# Neural-network predictions for materials that may not exist

Calculations on a neutral nitrogen vacancy in La6Ta3PtRh2N3 (P31m, #157) (N-rich chemical potentials) with ML-r²SCAN yield a formation energy of 4.03 eV.
Calculations on a P4_132 Ta3Al2C(100)/Pm-3m TbZn(110) stack with ML-r2SCAN+rVV10 (remark: this method failed a lab check) yield a separation work of 3.22 J/m².
With ML-r²SCAN, we obtain for Ca6Mg2TlPt3 (P2_1/m, #11) a formation energy per atom of -0.67 eV atom⁻¹.
With ML-r2SCAN+rVV10, we obtain for a (110)-oriented Tl2ZnTcS4 surface (I-42m, #121) an E_vac − E_VBM of 4.41 eV.